Estimates, from a fitted model

compound | ML-estimated enthalpy of formation from the elements [eV atom⁻¹]
Gd2EuTe4: -1.66
Lu2Sn2S7: -1.31
AuH: 0.23
SiAu5: 0.00
Al2Cs5F11: -3.47
VNb2Lu6NaO17: -3.37
Pm-3m HfAl2.4Zn0.6: -0.44
In3Yb5: -0.48
MnCoO2: -1.67
Fe7Si2: -0.19
MnNaS4: -0.74
NiIn4Y: -0.43
RhErO3: -2.52
CrH2S2: -0.47
Ta2Nb: -0.04
ZnSb2S4: -0.46